Rb2BaHfF8 (space group I-4) / ML-HSE06 / electronic dielectric constant 2.13
orthorhombic TeMoS6 (space group No. 31) / ML-r2SCAN / electronic dielectric permittivity εel (r2SCAN meta-GGA) 7.45
tetragonal HgZn2Se3 (space group No. 119) / ML-r2SCAN / electronic dielectric permittivity εel (r2SCAN meta-GGA) 7.92
SrScAsO (space group P63mc) / ML-r2SCAN / electronic dielectric constant 6.87
orthorhombic Zn3WN4 (space group No. 31) / ML-r2SCAN / electronic dielectric constant 6.34
trigonal YSb11As12 (space group No. 147) / ML-r2SCAN / electronic dielectric permittivity εel (r2SCAN meta-GGA) 18.6
monoclinic InCl3 (space group No. 12) / ML-r²SCAN and r²SCAN+rVV10 / electronic dielectric constant 3.15
monoclinic C8H17N3O5 (space group No. 12) / ML-r2SCAN / electronic dielectric permittivity εel (r2SCAN meta-GGA) 2.44
triclinic Ba6Ga3B12W2Se46 (space group No. 2) / ML-r2SCAN / electronic dielectric constant 6.61
tetragonal NdOF (space group No. 129) / ML-HSE06 / electronic dielectric constant 3.27
Ba5FeO6 (space group C2/m) / ML-HSE06 / electronic dielectric constant 3.93
MgHgSn2O6 (space group I-42m) / ML-r2SCAN / electronic dielectric permittivity εel (r2SCAN meta-GGA) 4.48
cubic MgZn3Te4 (space group No. 215) / ML-r²SCAN and r²SCAN+rVV10 / electronic dielectric constant 7.00
trigonal LiBaGaF6 (space group No. 150) / ML-r2SCAN / electronic dielectric constant 2.15
GeBN2Cl (space group Pca21) / ML-HSE06 / electronic dielectric constant 3.21
ZrCrAgGeS5 (space group P2) / ML-r²SCANh / electronic dielectric constant 9.2